According to ML-DFT-r2SCAN, In2NbO5 [C2/c] has a clamped-ion permittivity ε∞ computed with the r2SCAN functional of 5.73.
According to ML-DFT-HSE06, monoclinic YWN3 [No. 15] has an optical dielectric constant of 5.97.
According to ML-DFT-HSE06, Zn6SnPb2Se12 [P1] has an optical dielectric constant of 7.47.
According to ML-DFT-r2SCAN, monoclinic MgCd2AsN [No. 15] has an optical dielectric constant of 12.6.
At the ML-DFT-r2SCAN level, rhombohedral Zn3GaAlSe6 [No. 146] shows an optical dielectric constant of 6.16.
According to ML-DFT-HSE06, orthorhombic K2Sn4Ge2O13 [No. 44] has an optical dielectric constant of 3.10.
At the ML-DFT-HSE06 level, Na2Mg3Si3O10 [C2/c] shows an optical dielectric constant of 2.57.
According to ML-DFT-r2SCAN, orthorhombic NaLi2AuO2 [No. 58] has a clamped-ion permittivity ε∞ computed with the r2SCAN functional of 3.97.
According to ML-DFT-HSE06, monoclinic SnSi4S9 [No. 5] has an optical dielectric constant of 5.72.
According to ML-r²SCAN+U and HSE06, triclinic ZnCuAsCO6 [No. 1] has an optical dielectric constant of 3.06.
According to ML-DFT-r2SCAN, orthorhombic NaMgBr3 [No. 62] has a clamped-ion permittivity ε∞ computed with the r2SCAN functional of 3.19.
According to ML-r²SCAN+U and HSE06, rhombohedral MgZrF6 [No. 148] has an optical dielectric constant of 1.98.
According to ML-DFT-HSE06, orthorhombic ordered Zn0.5Mg0.5F2 [No. 63] has an optical dielectric constant of 2.05.
At the ML-r²SCAN and r²SCAN+rVV10 level, rhombohedral Sr3Ag2S4 [No. 166] shows an optical dielectric constant of 5.26.
At the ML-DFT-r2SCAN level, AuCoGeS4 [Imma] shows an optical dielectric constant of 13.4.
At the ML-r²SCAN+U level, orthorhombic Mg2MoO4 [No. 74] shows an optical dielectric constant of 4.14.
According to ML-DFT-r2SCAN, tetragonal Ba2YO3F [No. 129] has an optical dielectric constant of 3.49.
According to ML-DFT-r2SCAN, Na3Li9Ta3NbO16 [P-1] has an optical dielectric constant of 3.55.
According to ML-HSE06+D3, tetragonal CuSn2BP4 [No. 121] has an optical dielectric constant of 12.2.
At the ML-DFT-r2SCAN level, cubic Li2MgGe [No. 216] shows a clamped-ion permittivity ε∞ computed with the r2SCAN functional of 16.4.
At the ML-HSE06, on the structure from r²SCAN+U level, monoclinic Y2CuAuO4 [No. 4] shows an optical dielectric constant of 4.71.
According to ML-DFT-r2SCAN, LuNbO4 [P2/c] has an optical dielectric constant of 4.73.
According to ML-DFT-r2SCAN, monoclinic TlBa2(OH)7 [No. 15] has an optical dielectric constant of 3.09.
According to ML-r²SCAN and HSE06, monoclinic Na2Mn2Sc4O11 [No. 6] has an optical dielectric constant of 4.37.